Machine-learning estimates, not calculations

* R-3m PtTe(0001) on Pm-3m CuAu3(110): estimated r2SCAN+rVV10 work of separation 1.3 J/m²
* cubic Ir(111)/cubic PdAs2(111) interface: estimated r2SCAN+rVV10 work of separation 3.6 J/m²
* Fddd TiSi2(111) on Fm-3m YSb(100): estimated r2SCAN+rVV10 work of separation 1 J/m²
* orthorhombic IrGe(011)/orthorhombic YAlO3(001) interface: estimated r2SCAN+rVV10 (remark: this method failed a lab check: work of separation) work of separation 1.3 J/m²